Estimates, from a fitted model

For each compound: ML-estimated band-gap energy [eV]; ML-estimated static dielectric constant
NiC1.8N2Cl0.2S2: 2.3 6.3
Na4MnNb6O18: 2.4 27.2
K4Sn(TlBr4)3 (Pnma): 2.5 12.9
LaYbS2.9O0.1: 1.9 21.2
Cr(NGeS)2: 1.8 11.7
Ba2TeO5: 3.7 15.8
Ba2Pd6Se11: 0.8 16.5
SrCuSeO (Cmcm): 1.0 15.7